Predictions of a model fitted to DFT for known or invented materials:

ML-r²SCAN+U gives Sr3Mn8V2O16 (P-3m1) (temp. 300 K) an isotopically pure lattice thermal conductivity of 1.97 W/(m K).

ML-r²SCAN+U gives Ni2Rh2O5 (P6_3/mmc) (temp. 300 K) an isotopically pure lattice thermal conductivity of 26.6 W/(m K).

ML-r2SCAN predicts that TiPdSi (F-43m) (temperature: 300) has a mean lattice thermal conductivity with one isotope of each element at 300 K by the Boltzmann equation in r2SCAN of 34 W/(m K).

ML-r2SCAN gives Cu2Zn(SO3)2·2H2O (P21/c) (temperature: 300) a mean lattice thermal conductivity with one isotope of each element at 300 K by the Boltzmann equation in r2SCAN of 1.07 W/(m K).

ML-r2SCAN gives LiCl·H2O (Cmcm) (temp. 300 K) an isotopically pure lattice thermal conductivity of 2.70 W/(m K).

ML-r²SCAN+D4 predicts that Hf2SeSO2 (Ia-3d) has a mean lattice thermal conductivity with one isotope of each element at 300 K by the Boltzmann equation in r2SCAN of 6.8 W/(m K).

ML-r2SCAN gives B2Zn2O5 (C2/c) a mean lattice thermal conductivity with one isotope of each element at 300 K by the Boltzmann equation in r2SCAN of 5.1 W/(m K).

ML-r2SCAN predicts that Na2Cd12S15 (Pca2_1) (temp. 300 K) has an isotopically pure lattice thermal conductivity of 1.86 W/(m K).

ML-r2SCAN gives HgZnPtF6 (C2/c) (at 300 K) an isotopically pure lattice thermal conductivity of 1.21 W/(m K).

ML-r²SCAN+rVV10 gives ZrW2O8 (C2/m) a mean lattice thermal conductivity with one isotope of each element at 300 K by the Boltzmann equation in r2SCAN of 3.21 W/(m K).

ML-r2SCAN predicts that Ho3CuSiSe7 (P6_3) (temp. 300 K) has an isotopically pure lattice thermal conductivity of 1.19 W/(m K).

ML-r2SCAN gives CsGdW2O8 (P-3m1) a mean lattice thermal conductivity with one isotope of each element at 300 K by the Boltzmann equation in r2SCAN of 1.11 W/(m K).